| Formula | Symmetry | System | Method | Surface energy γ [J m-2] |
|---|---|---|---|---|
| Ca7GdF16 | Fm-3m | (110) surface | ML-DFT (r2SCAN) | 0.56 |